LiSiSe2 (#10)
functional: ML-r²SCAN
hole mass: 0.82 mₑ

CH14FeN11O7 (#109)
functional: ML-r2SCAN+rVV10
hole mass: 10.1 mₑ